# Approximate values from a learned model for known or invented materials (not first-principles results)

| crystal | functional | n-type Schottky barrier height [eV] |
|---|---|---|
| Ag(111) on LiGaO2(010) (β-NaFeO2 structure) | ML-r2SCAN+rVV10 with HSE06 band edges | 1.92 |